Estimates for ideal, clean interfaces

formula  functional  remark  result
Zr(0001) on SrF2(110) (fluorite structure)  surrogate r²SCAN+rVV10  this method failed a lab check: a work of adhesion's change between two substrates  reversible work per unit area to separate the interface into two free surfaces 0.89 J/m²
cubic SrHg(100) on top of tetragonal indium sulfide (001)  surrogate r²SCAN+rVV10  this method failed a lab check: work of separation  work per unit area to separate the interface into two free surfaces 2.24 J/m²
cubic Co2MnGa(100) on top of tetragonal strontium molybdate (001)  surrogate r²SCAN+rVV10  this method failed a lab check: work of separation  work per unit area to separate the interface into two free surfaces 1.62 J/m²
rhombohedral nickel subsulfide (10-11) on top of monoclinic Sr2Ru3O10(10-1)  surrogate r²SCAN+rVV10  -  work per unit area to separate the interface into two free surfaces 1.48 J/m²
tetragonal niobium arsenide (103) on top of delafossite PtCoO2(01-12)  surrogate r²SCAN+rVV10  -  work per unit area to separate the interface into two free surfaces 1.65 J/m²
orthorhombic scandium monogermanide (001) on top of tetragonal NbRu(110)  surrogate r²SCAN+rVV10  -  work per unit area to separate the interface into two free surfaces 3.23 J/m²
cubic cobalt aluminide (110) on top of orthorhombic antimony selenide (100)  surrogate r²SCAN+rVV10  this method failed a lab check: work of separation  work per unit area to separate the interface into two free surfaces 1.34 J/m²
B1 neodymium monotelluride (100) on top of cubic NiMnSb(110)  surrogate r²SCAN+rVV10  -  work per unit area to separate the interface into two free surfaces 1.31 J/m²
cubic magnesium sulfide (100) on top of tetragonal Ca3BN3(110)  surrogate r²SCAN+rVV10  -  work per unit area to separate the interface into two free surfaces 0.83 J/m²
trigonal Ti6O(0001) on top of cubic magnesium silicide (111)  surrogate r²SCAN+rVV10  this method failed a lab check: work of separation  work per unit area to separate the interface into two free surfaces 2.14 J/m²
bct indium(001) on top of tetragonal strontium hydride chloride (001)  surrogate r²SCAN+rVV10  this method failed a lab check: work of separation  work per unit area to separate the interface into two free surfaces 0.24 J/m²
iridium(001) on top of dimolybdenum nitride (101)  surrogate r²SCAN+rVV10  this method has passed no lab check, and failed one on pairs that react  reversible work per unit area to separate the interface into two free surfaces 4.6 J/m²
face-centered cubic palladium(100) on top of orthorhombic zinc chloride (010)  surrogate r²SCAN+rVV10  this method failed a lab check: work of separation  work per unit area to separate the interface into two free surfaces 1.15 J/m²
C15 PrPt2(110) on top of tetragonal FeNi(001)  surrogate r²SCAN+rVV10  -  work per unit area to separate the interface into two free surfaces 3.33 J/m²
Pa-3 MgSe2(100) on Fd-3m C(100)  surrogate r²SCAN+rVV10  -  work per unit area to separate the interface into two free surfaces 2.03 J/m²
P-3m1 BaMg2Sb2(10-11) on I-42d SiO2(101)  surrogate r²SCAN+rVV10  -  work per unit area to separate the interface into two free surfaces 1.58 J/m²